Neural-network predictions for known or invented materials (not calculations):

We ran ML-DFT-r2SCAN on a neutral O vacancy in Hf2TeO6 (P21/c) (O-rich) and found that its formation energy is 3.75 eV.
When RbTlSbF5 (Cmcm) (at 300 K) is calculated with ML-r2SCAN+U, the isotopically pure lattice thermal conductivity is 0.61 W/(m K).
When amorphous Si27Ge18Se28Te27 is calculated with ML-DFT-r2SCAN (remark: a learned potential made the glass), the static dielectric constant is 11.8.
We ran ML-r2SCAN with hybrid band edges on Si with a P2Si2O9 overlayer (remark: a learned potential made the glass; this method failed a lab check) and found that its electron barrier is 3.51 eV.
When a-Si0.61Ba0.39O1.61 is calculated with ML-DFT-r2SCAN (remark: a learned potential made the glass), the static dielectric constant is 9.1.
We ran ML-r2SCAN+U+rVV10 on GeMnO6Si (Fdd2) and found that its bulk modulus is 246 GPa.
We ran ML-r2SCAN and HSE06 on Ba4GaO8Ru (Cmmm) and found that its electronic permittivity is 4.67.
We ran ML-r2SCAN+rVV10 on the W(110)/YB-ended YB2(11−21) interface (remark: this method failed a lab check) and found that its work of separation is 3.94 J/m².
We ran an ML model of the study of adsorption in HSE06 (starting from r2SCAN's structures) on a (100)-oriented surface of IrNi4Rh (F-43m) and found that its adsorption energy of O by HSE06 is 0.29 eV.
We ran ML-r2SCAN+rVV10 on the BaCu2S2(001)/HfS2(0001) interface (remark: this method failed a lab check) and found that its work of separation is 0.63 J/m².
We ran ML-r2SCAN+rVV10 on AuIn3LiSbSe2Te2 (P-1) (at T = 300 K) and found that its isotopically pure lattice thermal conductivity is 0.99 W/(m K).
When Si at infinite dilution in Au is calculated with ML-DFT-r2SCAN, the heat of solution from its element is 0.98 eV.
We ran ML-r2SCAN+rVV10 on the Ni(001)/Mo-ended Mo2B(001) interface (remark: this method failed a lab check) and found that its work of separation is 5.39 J/m².
We ran ML-r2SCAN+rVV10 on a-Zr0.81La0.12Sc0.07O1.9 (remark: a learned potential made the glass) and found that its formation energy is -3.70 eV/atom.
When BaO6Os2 (P-31m) is calculated with ML-DFT-r2SCAN (remark: without LO-TO splitting), the highest zone-center phonon is 695 cm⁻¹.
We ran ML-r2SCAN with HSE06's shift on a-Sb0.03Te0.53S0.44 (remark: a learned potential made the glass; this method failed a lab check) and found that its predicted Tauc gap is 0.65 eV.